Estimated by a model fitted to DFT

Na<sub>4</sub>OI<sub>2</sub>(001) (I4/mmm) on SrHCl(001) (P4/nmm) by surrogate r²SCAN+rVV10 -> work of separation (WoS) 0.17 J m-2
Pnma Ni2Ge(101) on Cmcm YSi(010) by surrogate r²SCAN+rVV10 -> work of separation (WoS) 2.88 J m-2
SrMg(100) (Pm-3m) on TiW(100) (Fd-3m) [bcc (100)] by surrogate r²SCAN+rVV10 -> work of separation (WoS) 2.19 J m-2
SrNb<sub>4</sub>O<sub>6</sub>(001) (P4/mmm) on CdS(10-10) (P6<sub>3</sub>mc) by surrogate r²SCAN+rVV10 (remark: this method failed a lab check: work of separation) -> work of separation (WoS) 1.03 J m-2
Hf<sub>5</sub>Al<sub>3</sub>N(10-10) (P6<sub>3</sub>/mcm) on Pt(100) (Fm-3m) by surrogate r²SCAN+rVV10 -> work of separation (WoS) 6.18 J m-2
ThTe(100) (Pm-3m) on CuSe<sub>2</sub>(101) (Pnnm) by surrogate r²SCAN+rVV10 -> work of separation (WoS) 4.87 J m-2
ZrTe(10-10) (P-6m2) on Y<sub>4</sub>C<sub>5</sub>(010) (Pbam) by surrogate r²SCAN+rVV10 -> work of separation (WoS) 1.2 J m-2
FeNi(001) (P4/mmm) on CuBSe<sub>2</sub>(110) (I-42d) by surrogate r²SCAN+rVV10 (remark: this method failed a lab check: work of separation) -> work of separation (WoS) 2.19 J m-2
Ta<sub>3</sub>N<sub>5</sub>(011) (pseudobrookite structure)/Cd(0001) interface by surrogate r²SCAN+rVV10 (remark: this method failed its lab check) -> interfacial cleavage energy 0.78 J m-2
CoPt(101) (P4/mmm) on Hf<sub>2</sub>Ge(211) (I4/mcm) by surrogate r²SCAN+rVV10 -> work of separation (WoS) 3.96 J m-2
LuVO<sub>4</sub>(110) (I4<sub>1</sub>/amd) on ZnSiN<sub>2</sub>(100) (Pna2<sub>1</sub>) by surrogate r²SCAN+rVV10 -> work of separation (WoS) 1.24 J m-2
Ir(111) on LiTaO3(11−20) (lithium niobate structure) by surrogate r²SCAN+rVV10 (remark: this method failed a lab check: a work of adhesion's change between two substrates) -> interfacial cleavage energy 1.37 J m-2
LuMg(110) (Pm-3m) on Nb<sub>5</sub>Si<sub>3</sub>(100) (I4/mcm) by surrogate r²SCAN+rVV10 -> work of separation (WoS) 2.9 J m-2
ZrSi<sub>2</sub>(010) (Cmcm) on AcH<sub>2</sub>(111) (Fm-3m) by surrogate r²SCAN+rVV10 -> work of separation (WoS) 2.05 J m-2
Pm-3m VRh3(110) on Pm-3m LuMg(111) by surrogate r²SCAN+rVV10 -> work of separation (WoS) 4.88 J m-2
V-terminated SrVO<sub>3</sub>(001) (cubic perovskite structure)/Ga(010) interface by surrogate r²SCAN+rVV10 (remark: this method has passed no lab check, and failed one on pairs that react) -> interfacial cleavage energy 0.9 J m-2
As(0001) (R-3m) on NiCl<sub>2</sub>(0001) (R-3m) by surrogate r²SCAN+rVV10 (remark: this method failed a lab check: work of separation) -> work of separation (WoS) 0.24 J m-2
P21/c As2Se3(010) on Fm-3m Xe(110) by surrogate r²SCAN+rVV10 -> work of separation (WoS) 0.16 J m-2
P2/c InNbO4(010) on Cmc21 Si2N2O(110) by surrogate r²SCAN+rVV10 -> work of separation (WoS) 2.79 J m-2
TbZn(110) (Pm-3m) on Ni<sub>3</sub>S<sub>2</sub>(01-12) (R32) by surrogate r²SCAN+rVV10 -> work of separation (WoS) 3.09 J m-2
I4/m Zr5Te4(110) on P31c Si3N4(10-10) by surrogate r²SCAN+rVV10 (remark: this method failed a lab check: work of separation) -> work of separation (WoS) 1.74 J m-2
V<sub>2</sub>AlC(0001) (P6<sub>3</sub>/mmc) on MoS<sub>2</sub>(0001) (R3m) by surrogate r²SCAN+rVV10 (remark: this method failed a lab check: work of separation) -> work of separation (WoS) 2.14 J m-2
Zn<sub>2</sub>SnO<sub>4</sub>(010) (Imma) [spinel (110)] on GaGeTe(0001) (R-3m) by surrogate r²SCAN+rVV10 -> work of separation (WoS) 0.44 J m-2
Ru<sub>2</sub>B<sub>3</sub>(10-10) (P6<sub>3</sub>/mmc) on Ca<sub>2</sub>SnO<sub>4</sub>(010) (Pbam) by surrogate r²SCAN+rVV10 (remark: this method failed a lab check: work of separation) -> work of separation (WoS) 2.83 J m-2